Machine-learning estimates, not calculations

formula  symmetry  case  theory  migration barrier [eV]
ZrSiO4  I41/amd  Te migration by the vacancy mechanism, zircon-type, on O's site, paired with a vacancy of O, charge +2  estimated r2SCAN  3.36
GeO2  P3121  S migration by the interstitial mechanism, α-quartz, charge -2  ML-HSE06  0.51
3C-carborundum  -  diffusion of the Re_Si-V_Si complex, q=-1  surrogate r2SCAN  4.18
Si2N2O  Cmc21  C migration by the interstitial mechanism, orthorhombic, charge +2  ML-r2SCAN  1.35
zincblende cadmium(II) telluride  -  platinum hopping between interstitial positions, q=0  ML-predicted HSE06  0.69
ZnTe  F-43m  Fe migration by the vacancy mechanism, zinc-blende, on Zn's site, paired with a vacancy of Zn, charge -1  surrogate HSE06  1.33
zincblende gallium(III) antimonide  -  molybdenum hopping between interstitial positions, q=+2  ML-HSE06  1.18
zincblende indium monophosphide  -  vanadium hopping between interstitial positions, q=+2  ML-estimated r2SCAN  1.34